Machine-learning estimates.

[ML-r2SCAN+rVV10 with HSE06 band edges] orthorhombic SrBi2Ta2O9(100) deposited on orthorhombic AlGaN2(100) [wurtzite (11-20)]: valence offset (film less substrate) = -0.6 eV
[ML-r2SCAN+rVV10 with HSE06 band edges] Pnnm OsSb2(010) on P-3m1 Mg3Nb6O11(0001): valence offset (film less substrate) = -0.3 eV
[ML-r2SCAN+rVV10 with HSE06 band edges] Cmcm YBO3(100) on P63mc CdS(0001)A: valence offset (film less substrate) = -1.7 eV
[ML-r2SCAN+rVV10 with HSE06 band edges] apatite Ca5P3O12F(0001) deposited on cubic ZnSe(110): valence offset (film less substrate) = -2.5 eV
[ML-r2SCAN+rVV10 with HSE06 band edges] Pnma YCrO3(001) on P42/mnm SnO2(110), fit 2: valence offset (film less substrate) = 0.9 eV
[ML-r2SCAN+rVV10 with HSE06 band edges] orthorhombic CaNb2O4(100) deposited on tetragonal ThOTe(001): valence offset (film less substrate) = 0.5 eV
[ML-r2SCAN+rVV10 with HSE06 band edges] α-SrTa2O6(001) deposited on cubic SrF2(111): valence offset (film less substrate) = 2.3 eV
[ML-r2SCAN+rVV10 with HSE06 band edges] tetragonal BaSe3(100) deposited on orthorhombic FeSe2(101): valence offset (film less substrate) = -0.4 eV
[ML-r2SCAN+rVV10 with HSE06 band edges] cubic PbSe(100) deposited on hexagonal Li3P(0001): valence offset (film less substrate) = 0.1 eV
[ML-r2SCAN+rVV10 with HSE06 band edges] tetragonal LaCuOSe(102) deposited on trigonal HfSe2(0001): valence offset (film less substrate) = 0.5 eV
[ML-r2SCAN+rVV10 with HSE06 band edges] orthorhombic BaZnOS(010) deposited on monoclinic HfSe3(001): valence offset (film less substrate) = -0.5 eV
[ML-r2SCAN+rVV10 with HSE06 band edges] monoclinic NdS2(100) deposited on cubic GaAs(100), fit 2 (remark: 4f levels left out): valence offset (film less substrate) = -1.2 eV
[ML-r2SCAN+rVV10 with HSE06 band edges] P-421m BaS3(001) on R-3m Ba3As2O8(01-12): valence offset (film less substrate) = 1.7 eV
[ML-r2SCAN+rVV10 with HSE06 band edges] hexagonal ZnO(10-10) deposited on tetragonal BaAu2O4(110), fit 2: valence offset (film less substrate) = -0.1 eV
[ML-r2SCAN+rVV10 with HSE06 band edges] β-ThCl4(001) deposited on cubic CsF(100): valence offset (film less substrate) = 0.3 eV
[ML-r2SCAN+rVV10 with HSE06 band edges] Fm-3m Na2Se(111) on P-421m BaS3(100), fit 2: valence offset (film less substrate) = 0.5 eV
[ML-r2SCAN+rVV10 with HSE06 band edges] I4/mmm SnF4(001) on Fd-3m Si(110): valence offset (film less substrate) = -4.9 eV
[ML-r2SCAN+rVV10 with HSE06 band edges] tetragonal AgYTe2(100) deposited on cubic CdSe(110): valence offset (film less substrate) = 0.9 eV
[ML-r2SCAN+rVV10 with HSE06 band edges] Fm-3m NaF(100) on P63/mmc GaS(0001): valence offset (film less substrate) = -2.5 eV
[ML-r2SCAN+rVV10 with HSE06 band edges] rhombohedral Th3N4(0001) deposited on trigonal Nd2O2Se(0001) (remark: 4f levels left out): valence offset (film less substrate) = 0.4 eV
[ML-r2SCAN+rVV10 with HSE06 band edges] orthorhombic SrV2O6(001) deposited on InSe(0001) (P-6m2): valence offset (film less substrate) = -2.6 eV
[ML-r2SCAN+rVV10 with HSE06 band edges] tetragonal Th2N2Te(101) deposited on tetragonal Ba2ZnN2(001): valence offset (film less substrate) = 0.2 eV
[ML-r2SCAN+rVV10 with HSE06 band edges] cubic Sc2O3(110) deposited on post-perovskite CaPtO3(010): valence offset (film less substrate) = -0.9 eV
[ML-r2SCAN+rVV10 with HSE06 band edges] cubic SrTe(100) deposited on orthorhombic BaZnF4(010): valence offset (film less substrate) = 5.2 eV
[ML-r2SCAN+rVV10 with HSE06 band edges] P21/c As2Se3(010) on I-42d CuAlS2(101), fit 2: valence offset (film less substrate) = -0.1 eV
[ML-r2SCAN+rVV10 with HSE06 band edges] monoclinic Y2MoO6(010) deposited on orthorhombic InOF(101): valence offset (film less substrate) = 0.6 eV
[ML-r2SCAN+rVV10 with HSE06 band edges] tetragonal InGaAs2(112) [zincblende (110)] deposited on cubic SiGe(110): valence offset (film less substrate) = -0.3 eV
[ML-r2SCAN+rVV10 with HSE06 band edges] F-43m GaP(100) on Pbca ZnSb(100): valence offset (film less substrate) = -0.9 eV
[ML-r2SCAN+rVV10 with HSE06 band edges] I-42d ZnGeAs2(110) on P-3m1 HfS2(0001): valence offset (film less substrate) = 1.5 eV
[ML-r2SCAN+rVV10 with HSE06 band edges] tetragonal K2HgO2(110) deposited on trigonal BaMg2P2(0001): valence offset (film less substrate) = -2.4 eV
[ML-r2SCAN+rVV10 with HSE06 band edges] hexagonal Al5C3N(0001) deposited on triclinic CaGe2O5(100): valence offset (film less substrate) = 3.2 eV
[ML-r2SCAN+rVV10 with HSE06 band edges] rhombohedral CuInO2(11-20) deposited on α-GaF3(01-12): valence offset (film less substrate) = 5.8 eV